# Estimates from a network trained on simulations for known or invented materials

* ordered AgInTe<sub>0.5</sub>Se<sub>1.5</sub> in No. 5, chromium-for-indium substitution (Cr<sub>In</sub>): ML-r²SCAN+rVV10 with HSE06 band edges (remark: further charges may be stable) (0/-) charge transition level above the VBM 0.87 eV
* Bi6Ti3TeO18 in P1, N on O's site: ML-HSE06 hybrid DFT (remark: further charges may be stable) (0/-) charge transition level above the VBM 1.46 eV
* Rb<sub>3</sub>AsF<sub>6</sub> in No. 14: ML-HSE06 hybrid DFT predicted bandgap energy 6.04 eV
* P-3m1 La2O3(0001) on Pca21 HfO2(100): ML-r²SCAN+rVV10 with HSE06 band edges valence band offset ΔE<sub>v</sub> (positive if lower in HfO<sub>2</sub>) 0.76 eV